Q: What does ML-r²SCAN give for Al9Zr2Gd3C9 (C2/c)?
A: The αV/3 at 300 K is 6.5 10⁻⁶/K.

Q: What does ML-r2SCAN+U give for Ba2MnGe2O7 (P-421m)?
A: The B0 is 78 GPa.

Task: estimate the ML-r2SCAN+rVV10 with HSE06 band edges result for Ba(110) on YAlO3(100) (orthorhombic perovskite structure).
Answer: n-SBH 2.16 eV

Q: What does ML-r2SCAN+D4 give for a (100)-oriented surface of HgAgBr3 (P21/m)?
A: The surface energy σ is 0.15 J m-2.

Q: What does ML-r²SCAN give for Ti2GdB15 (P-6m2)?
A: The αV/3 at 300 K is 5.1 10⁻⁶/K.

Task: estimate the ML-r²SCAN result for an YC2/Ga2AsP(110) Schottky contact.
Answer: interface energy per unit area -0.17 J m-2

Q: What does ML-r²SCAN give for a neutral O vacancy in Ba3ThGe2O9 (C2/c) (O-rich)?
A: The formation energy is 3.84 eV.

Task: estimate the ML-r2SCAN+U result for a (201)-oriented surface of GdK3Sb2O6 (C2221) (from the bulk band edges).
Answer: valence band maximum below the vacuum level 4.21 eV

Q: What does ML-r2SCAN+rVV10 give for Tl3GeTe3 (R-3) (calculated at 300 K)?
A: The kL (no isotope scattering) is 0.33 W/m·K.

Q: What does ML-r2SCAN+D3 give for Ge0.42Te0.05S0.53 glass (remark: a learned potential made the glass)?
A: The formation energy per atom is -0.21 eV per atom.

Task: estimate the ML-r²SCAN result for the interface between crystalline ZrAlC2 and a-ZrO2 (remark: a learned potential made the glass; this method failed a lab check).
Answer: WF_eff 3.66 eV

Task: estimate the ML-r2SCAN+rVV10 with HSE06 band edges result for the rhombohedral Ba2BiSbO6(11-20)/tetragonal AlInAs2(112) [zincblende (110)] heterojunction.
Answer: valence-band offset (Ba2BiSbO6 minus AlInAs2) -1.34 eV

Q: What does ML-r²SCAN give for AlMgOxNy glass (Al:Mg = 72:28, O:N = 84:16) (remark: a learned potential made the glass)?
A: The formation energy per atom is -2.69 eV per atom.

Task: estimate the ML-r2SCAN with HSE06's shift result for Al0.57Ge0.23Ba0.2O1.515 glass (remark: a learned potential made the glass; this method failed a lab check).
Answer: estimated Tauc-plot optical bandgap 5.05 eV

Q: What does ML-RPBE give for the (130) surface of Sc3Ti9Nb15PdN4 (Cmcm)?
A: The Ead of C using RPBE is 0.27 eV.

Q: What does an ML model of the study of a defect (r2SCAN, against HSE06's band edges) give for Cu on the Al site (Cu_Al) in Al3LaN4 (Cm) (remark: further charges may be stable)?
A: The ΔHf of the defect at EF = E_VBM + Eg/2 in its most favorable growth limit is 1.99 eV.

Task: estimate the ML-r2SCAN+rVV10 with HSE06 band edges result for the rhombohedral SrSn2As2(0001)/orthorhombic Ba5Sb4(100) interface (remark: this method failed a lab check).
Answer: n-SBH 0.15 eV

Task: estimate the ML-r²SCAN result for YSiOxNy glass (Y:Si = 54:46, O:N = 68:32) (remark: a learned potential made the glass).
Answer: low-frequency dielectric constant 14.1

Q: What does ML-r²SCAN give for Al3Ag2 (R-3m)?
A: The intraband plasma frequency is 7.23 eV.

Task: estimate the ML-r2SCAN+rVV10 with HSE06 band edges result for monolayer SnS on Zn(10-10) (remark: this method failed a lab check).
Answer: n-SBH 0.94 eV

Task: estimate the ML-r2SCAN+rVV10 result for TaP2Se6 (R3).
Answer: intraband plasma frequency 1.45 eV

Q: What does ML-r²SCAN give for TmPb2SbO6 (R-3)?
A: The B0 is 142 GPa.

Task: estimate the ML-r2SCAN+rVV10 result for Sn6PI3Bi2 (C2/m).
Answer: heat of formation -0.16 eV per atom

Task: estimate the ML-r2SCAN+rVV10 result for CuZn(110) on a rock salt-type LiCl(110) substrate (remark: this method failed a lab check).
Answer: W_sep 0.42 J m-2

Task: estimate the ML-r2SCAN+rVV10 result for C14H15Cl2NS (P-1).
Answer: me* 6.0 m₀

Task: estimate the ML-r²SCAN result for B0.68Sc0.3Hf0.02O1.51 glass (remark: a learned potential made the glass).
Answer: low-frequency dielectric constant 7.9

Q: What does ML-r2SCAN+U give for MnLaCaSbO6 (Pc)?
A: The B0 is 146 GPa.

Q: What does ML-PBEsol with spin–orbit coupling give for Mo6ZrC2 (P21212)?
A: The ρ(300 K) is 67 μΩ-cm.

Q: What does an ML model of a dielectric-dependent hybrid with spin–orbit coupling give for the KNb0.75Sb0.25O3/K0.5Ag0.5Ta0.25Nb0.75O3 heterojunction on BaTiO3(001) (remark: this method failed a lab check)?
A: The conduction-band offset (K0.5Ag0.5Ta0.25Nb0.75O3 minus KNb0.75Sb0.25O3) is 0.07 eV.

Q: What does ML-HSE06 with spin–orbit coupling give for the In0.4375Ga0.5625As0.625P0.375/AlGaP (Al content 50%) heterojunction on GaAs(001) (remark: this method failed a lab check)?
A: The valence-band offset (In0.4375Ga0.5625As0.625P0.375 minus Al0.5Ga0.5P) is 0.54 eV.

Task: estimate the ML-r²SCAN result for a (10-11)-oriented surface of Zr3InN2 (P-6m2).
Answer: WF 3.48 eV

Q: What does an ML model of a learned potential give for Ge0.18Te0.56Se0.26 glass?
A: The dens. is 4.99 g cm⁻³.